These calculated values have been blurred a little, so none is exact

With approximate r2SCAN, we obtain for the -1 state of diffusing As interstitials in C (diamond-cubic) (remark: The program warned of excitonic_instability at the lowest form or on the highest hop, so an electronic state may not be the lowest; At the highest saddle the closed shell isn't the lowest electronic state; If the spin changes on the way, to 2 unpaired electrons, the barrier in r2SCAN could be as low as 7.31 eV; If the spin changes on the way, to 2 unpaired electrons, the barrier in HSE06 could be as low as 7.57 eV) a rate-limiting migration barrier (in all three dimensions) of 8.34 eV.

Calculations on diffusing H interstitials in Cu (fcc) with approximate r2SCAN yield a hopping barrier for long-range diffusion (in all three dimensions) of 0.33 eV.